ML estimates for real and hypothetical materials (not first-principles results):

At the ML-DFT (r2SCAN) level, the silica/SiAg interface (remark: a learned potential made the glass; this method failed a lab check) shows an effective work function of 4.06 eV. According to ML-DFT (r2SCAN), largely disordered Hf3Cu on amorphous SiO2 (remark: a learned potential made the glass; this method failed a lab check) has an effective work function of 3.67 eV.